Output of a DFT surrogate

We ran ML-r2SCAN+rVV10 with HSE06 band edges on the trigonal SrZn2As2(0001)/orthorhombic SrCaSn(100) heterojunction and found that its ΔEv (SrZn2As2 relative to SrCaSn) is -0.41 eV.
When P-6c2 BaTiSi3O9(11-20) on P42/m La2Pd2O5(100) is calculated with ML-r2SCAN+rVV10 with HSE06 band edges, the ΔEv (BaTiSi3O9 relative to La2Pd2O5) is -2.11 eV.
We ran ML-r2SCAN+rVV10 with HSE06 band edges on Amm2 La4O4Se3(010) on R-3m MgB9N(01-15) and found that its ΔEv (La4O4Se3 relative to MgB9N) is -0.45 eV.
We ran ML-r2SCAN+rVV10 with HSE06 band edges on the trigonal CaO2H2(0001)/orthorhombic TlI(010) heterojunction and found that its ΔEv (CaO2H2 relative to TlI) is -1.67 eV.
We ran ML-r2SCAN+rVV10 with HSE06 band edges on the cubic SrCl2(111)/cubic Ge(100) heterojunction and found that its ΔEv (SrCl2 relative to Ge) is -3.91 eV.
When the tetragonal LaOBr(001)/Y6MoO12(11-20) (R-3) heterojunction is calculated with ML-r2SCAN+rVV10 with HSE06 band edges, the ΔEv (LaOBr relative to Y6MoO12) is -2.57 eV.
We ran ML-r2SCAN+rVV10 with HSE06 band edges on Fmmm Rb2P3(111) on P63mc ZnO(11-20) and found that its ΔEv (Rb2P3 relative to ZnO) is 2.39 eV.
When Fm-3m CaF2(110) on P-4m2 Ga2AsP(100) [zincblende (110)], fit 3 is calculated with ML-r2SCAN+rVV10 with HSE06 band edges, the ΔEv (CaF2 relative to Ga2AsP) is -5.85 eV.
We ran ML-r2SCAN+rVV10 with HSE06 band edges on P4/nmm CaHI(001) on P-43m Cu3TaTe4(100) and found that its ΔEv (CaHI relative to Cu3TaTe4) is -2.07 eV.
We ran ML-r2SCAN+rVV10 with HSE06 band edges on the orthorhombic As2SO6(001)/rhombohedral LaAlO3(01-12) heterojunction and found that its ΔEv (As2SO6 relative to LaAlO3) is -0.89 eV.
We ran ML-r2SCAN+rVV10 with HSE06 band edges on the orthorhombic Ca3SiO(110)/rhombohedral CuAlO2(01-12) heterojunction and found that its ΔEv (Ca3SiO relative to CuAlO2) is 2.85 eV.
When P213 RuSi(110) on P63/mmc MoTe2(0001) is calculated with ML-r2SCAN+rVV10 with HSE06 band edges, the ΔEv (RuSi relative to MoTe2) is 0.46 eV.